Predictions of a model fitted to DFT (not calculations):

Sc4Ni3Pd9 [P-6m2], neutral Ni vacancy, Ni-rich / ML-DFT (r2SCAN) / defect formation energy: 0.86 eV
beryllium aluminum chromium selenide BeAlCrSe<sub>4</sub> [Imma, no. 74] / ML-DFT (r2SCAN) / shear modulus: 47.4 GPa
amorphous As<sub>0.14</sub>Te<sub>0.58</sub>Se<sub>0.16</sub>S<sub>0.12</sub> / ML-r2SCAN+D3 (remark: a learned potential made the glass) / formation energy: 0.08 eV/atom
amorphous Te76Sr13Mg11 oxide / ML-r2SCAN+rVV10 (remark: a learned potential made the glass) / formation energy: -1.48 eV/atom
amorphous BaLaHfO<sub>x</sub>N<sub>y</sub> (Ba:La:Hf = 39:38:23, O:N = 55:45) / ML-DFT (r2SCAN) (remark: a learned potential made the glass) / static dielectric constant: 21.1
yttrium aluminum germanide YAl<sub>3</sub>Ge<sub>3</sub> [P6<sub>3</sub>/mmc, no. 194], (10-12) surface plane / ML-DFT (r2SCAN) / work function: 4.20 eV
GeMg<sub>2</sub>S<sub>4</sub> [Imma, no. 74] / ML-DD-r2SCANH with spin-orbit coupling / predicted band gap: 1.71 eV
ClNbTe [C2/m, no. 12], (401) surface plane / ML-r2SCAN+D4 / surface energy: 0.17 J/m2
TmIrPb [P-62m], Tm migration by the vacancy mechanism, path: the easiest / ML-r2SCAN on a learned potential's paths / migration barrier: 2.33 eV
zirconium oxysulfide (110) [P2<sub>1</sub>3]/beryllium sulfide (110) [F-43m] junction / ML-r2SCAN+rVV10 with HSE06 band edges / valence offset (film less substrate): -0.38 eV
Ge<sub>0.2</sub>Si<sub>0.8</sub>O<sub>2</sub> deposited on silicon / ML-r2SCAN with hybrid band edges (remark: a learned potential made the glass; this method failed a lab check) / electron barrier: 2.49 eV
Pd-Cu compound Pd<sub>2</sub>Cu<sub>3</sub> [P4/m, no. 83] / ML-DFT (r2SCAN) / phonon-limited resistivity at 300 K: 3.01 μΩ cm